CoSi2 (111)/1L-arsenene junction by ML-r2SCAN+rVV10 with HSE06 band edges (remark: this method failed a lab check) => electron barrier height 0.83 eV
Sb (0001)/1L-InSe junction by ML-r2SCAN+rVV10 with HSE06 band edges (remark: this method failed a lab check) => electron barrier height 0.39 eV
W (100)/1L-WSe2 junction by ML-r2SCAN+rVV10 with HSE06 band edges (remark: this method failed a lab check) => electron barrier height 0.70 eV
monolayer MoS2 on Cd(0001) by ML-r2SCAN+rVV10 with HSE06 band edges (remark: this method failed a lab check) => electron barrier height 0.23 eV
VSe2/1L-SnS junction by ML-r2SCAN+rVV10 with HSE06 band edges (remark: this method failed a lab check) => electron barrier height 1.78 eV
Ca2N/1L-GeSe junction by ML-r2SCAN+rVV10 with HSE06 band edges (remark: this method failed a lab check) => electron barrier height 0.83 eV
monolayer ZrNCl on Os(10-10) by ML-r2SCAN+rVV10 with HSE06 band edges (remark: this method failed a lab check) => electron barrier height 0.21 eV
ZrC (100)/1L-MoS2 junction by ML-r2SCAN+rVV10 with HSE06 band edges (remark: this method failed a lab check) => electron barrier height 0.17 eV
NbSe2/1L-WS2 junction by ML-r2SCAN+rVV10 with HSE06 band edges (remark: this method failed a lab check) => electron barrier height 1.75 eV
Sb (0001)/1L-Bi2Se3 junction by ML-r2SCAN+rVV10 with HSE06 band edges (remark: this method failed a lab check) => electron barrier height -0.72 eV
RuO2 (110)/1L-BiOCl junction by ML-r2SCAN+rVV10 with HSE06 band edges (remark: this method failed a lab check) => electron barrier height 0.52 eV
Ti3C2Cl2/1L-SnS2 junction by ML-r2SCAN+rVV10 with HSE06 band edges (remark: this method failed a lab check) => electron barrier height 0.25 eV
Ta (100)/1L-WSSe (S side down) junction by ML-r2SCAN+rVV10 with HSE06 band edges (remark: this method failed a lab check) => electron barrier height 0.71 eV
IrTe2/1L-MoTe2 junction by ML-r2SCAN+rVV10 with HSE06 band edges (remark: this method failed a lab check) => electron barrier height 0.87 eV
Pb (111)/1L-WSi2N4 junction by ML-r2SCAN+rVV10 with HSE06 band edges (remark: this method failed a lab check) => electron barrier height 0.64 eV